Estimated by a model fitted to DFT

1. wurtzite AlN, empty N lattice site next to the Fe-on-Al substitution: ML-estimated HSE06 binding energy of the complex formed via Fe_Al(-1) + v_N(-1) → Fe_Al–v_N(-2) 1.5 eV
2. polar orthorhombic HfO2, Nb substituting for Hf and La at a site normally held by Hf side by side: ML-HSE06 pair binding energy at total charge -1 0.17 eV
3. SnO [P4/nmm], interstitially diffusing In in charge state +1, tetragonal: ML-HSE06 migration energy 0.79 eV
4. MgO [Fm-3m], Zn_Mg-V_O complex: surrogate HSE06 binding energy in the neutral charge state 0.76 eV
5. wurtzite ZnO, lithium substituting for zinc paired with substitutional titanium on the zinc sublattice: ML-predicted HSE06 charge-conserving binding energy for Li_Zn(-1) + Ti_Zn(+2) → Li_Zn–Ti_Zn(+1) 1.12 eV
6. hexagonal BN, Be on B's site next to Cl on N's site: ML-estimated HSE06 binding energy (attraction positive) for Be_B(-1) + Cl_N(+1) → Be_B–Cl_N(0) 2.09 eV
7. zinc-blende GaP [F-43m], complex of cadmium at a gallium site and a carbon interstitial: ML-predicted HSE06 energy lowering upon pairing, Cd_Ga(-1) + C_i(+1) → Cd_Ga–C_i(0) 0.79 eV
8. diamond cubic Si [Fd-3m], Pd on the Si sublattice directly beside substitutional N on the Si site: ML-HSE06 charge-conserving binding energy for N_Si(0) + Pd_Si(-1) → N_Si–Pd_Si(-1) 1.78 eV
9. SiC [F-43m], In(C) diffusing via V(C) carrying total charge +1, 3C: ML-estimated r2SCAN migration barrier 7.3 eV
10. ZnS, interstitial La atoms in the +3 charge state, zinc-blende: estimated r2SCAN migration energy 1.31 eV
11. wurtzite GaN [P63mc], Lu on Ga's site next to interstitial Cl: surrogate HSE06 (remark: shallow levels aren't counted) transition level above valence band (0/-1) 2.46 eV
12. α-Al2O3, nearest-neighbour configuration of interstitial H and the Fe interstitial: ML-HSE06 binding energy of the +3 complex -0.48 eV